| Crystal | Space group | Theory | Static permittivity |
|---|---|---|---|
| HgTe4Mo2 | Pccn, #56 | ML-r2SCAN meta-GGA | 17.0 |